Machine-learning estimates, not calculations

We ran surrogate r2SCAN+rVV10 on tetragonal CdSnP2(101) on top of tetragonal HfSiO4(100) and found that its work of separation is 0.7 J/m².
When hexagonal Tm(0001) on top of orthorhombic V2B3(111) is calculated with surrogate r2SCAN+rVV10, the work of separation is 3.9 J/m².
When cubic MgPd(111) on top of cubic Na2O(111) is calculated with surrogate r2SCAN+rVV10 (remark: this method failed a lab check: work of separation), the work of separation is 1 J/m².
We ran surrogate r2SCAN+rVV10 on tetragonal Ba2Nb5O9(001) on top of cubic GeTe(111) (remark: this method failed a lab check: work of separation) and found that its work of separation is 1 J/m².
When tetragonal TiAl(101) on top of hexagonal Ti2GaN(0001) is calculated with surrogate r2SCAN+rVV10, the work of separation is 4.2 J/m².
We ran surrogate r2SCAN+rVV10 on P-31m Ta2N(11-2-1) on Imm2 Cu2GeTe3(010) and found that its work of separation is 2.1 J/m².
We ran surrogate r2SCAN+rVV10 on Fd-3m ZrMo2(110) on R-3c Ti2O3(01-12) and found that its work of separation is 2.7 J/m².
We ran surrogate r2SCAN+rVV10 on rhombohedral ZnSnF6(01-12) on top of monoclinic ZnSiO3(110) and found that its work of separation is 0.7 J/m².